Machine-learning estimates, not calculations

ML-predicted HSE06 predicts that As on N's site next to S on N's site in wurtzite AlN in P63mc has a binding energy (positive if they attract) (As_N(0) + S_N(+1) → As_N–S_N(+1)) of -0.03 eV.

ML-HSE06 gives Be occupying one Zr site and one Se atom in place of a host O atom on neighbouring sites in monoclinic ZrO2 a complex binding energy with E_F at the conduction band's bottom of 1.41 eV.

ML-predicted HSE06 predicts that the F_i defect as a nearest neighbour of a single Li interstitial in monoclinic HfO2 has a fixed-charge binding energy (q = -2) of 0.16 eV.

surrogate HSE06 predicts that P at a site normally held by Si next to one Cl atom in place of a host O atom in orthorhombic Si2N2O has an energy gain upon Cl_O(-1) + P_Si(-3) → Cl_O–P_Si(-4) of 0.28 eV.

estimated HSE06 predicts that Be on Ga's site next to interstitial F in InGaZnO4 in P2/m (an ordered alloy) has a neutral-state association energy of 1.14 eV.

ML-predicted HSE06 gives bromine at a nitrogen site next to carbon replacing a nitrogen atom in β-Si3N4 a binding energy (positive if they attract) (Br_N(+2) + C_N(+1) → Br_N–C_N(+3)) of -0.78 eV.

estimated HSE06 predicts that the Cu_Zn-Cu_Zn pair in wurtzite ZnO has a binding energy at E_F = the conduction band's bottom of 0.22 eV.

ML-predicted HSE06 predicts that the C vacancy next to Te occupying one C site in 4H-SiC in P63mc has a binding energy in the neutral charge state of 3.15 eV.

ML-predicted HSE06 gives a complex of Zr on the Ga sublattice and a single As atom replacing O at nearest-neighbour separation in beta-Ga2O3 in C2/m a binding energy (positive if they attract) (As_O(+3) + Zr_Ga(+1) → As_O–Zr_Ga(+4)) of -1.26 eV.

ML-HSE06 predicts that the Ga monovacancy and a single Sr atom replacing Ga on neighbouring sites in wurtzite GaN has a binding energy for E_F pinned at mid-gap of 1.24 eV.

ML-predicted HSE06 predicts that the Si_B-Ti_B pair in bulk hexagonal BN has a binding energy of the -2 complex of 0.58 eV.

surrogate HSE06 predicts that a nearest-neighbor pair of Se substituting for Si and substitutional Pd on the Si sublattice in silicon has a binding energy in the neutral charge state of 1.53 eV.